hexagonal Sr6SnO8 (space group P63/mmc, hexagonal); ML-DFT-HSE06; estimated energy band gap 3.89 eV
cubic Nb2OF4 (space group Im-3m, cubic); ML-DFT-HSE06; estimated energy band gap 0.86 eV
LiMg2InBi2Se2S5 (space group P2); ML-DFT-HSE06; estimated energy band gap 1.69 eV
Ir7Pt (space group Fm-3m); ML-DFT-HSE06; estimated energy band gap 0.00 eV